| Formula | Space group | System | Theory | Remark | Result |
|---|---|---|---|---|---|
| GaMg2SbN4 | Pmn21 | Fe_Mg defect | ML-HSE06 hybrid DFT | further charges may be stable | (+/0) CTL above the VBM 2.00 eV |
| amorphous Si56B30Ba14 oxynitride with 36% N | - | - | ML-r2SCAN with HSE06's shift | a learned potential made the glass; this method failed a lab check | predicted E_Tauc 5.14 eV |
| Cu2B2SeS3 | C2 | P_Se defect | ML-HSE06 hybrid DFT | further charges may be stable | (0/-) CTL above the VBM 0.60 eV |
| Sc5Si3/AlSb (001) | - | - | ML-r2SCAN meta-GGA | - | γ_int 0.33 J m⁻² |
| intermetallic Ca2MgZn4Al3(101) surface | P-4m2 | - | ML-RPBE | - | E_ads(N) from RPBE -0.75 eV |
| amorphous Sc0.8Zr0.2O1.6/4H-SiC | - | - | ML-r2SCAN with hybrid band edges | a learned potential made the glass; this method failed a lab check | conduction band lineup (Sc0.8Zr0.2O1.6 measured from 4H-SiC) 0.50 eV |
| CaCsTeF | P4/nmm | Te vacancy, in the growth that favours it most | ML-r2SCAN+rVV10 with HSE06 band edges | further charges may be stable | midgap formation energy 0.18 eV |
| Cu3SiO5 | Pmn21 | T = 300 K | ML-r2SCAN+U | - | isotopically pure lattice thermal conductivity 5.0 W m⁻¹ K⁻¹ |